# Estimates from a network trained on simulations

With ML-r2SCAN+rVV10, we obtain for MgO-Ta2O5-SiO2-Al2O3 glass (13.6 mol% SiO2, 7.4 mol% Ta2O5 and 6.2 mol% Al2O3, balance MgO) (remark: a learned potential made the glass) a formation energy of -3.03 eV/atom.
With an ML model of a learned potential, we obtain for amorphous Sb51Ti26Sc23 oxide a density of 4.37 g/cm³.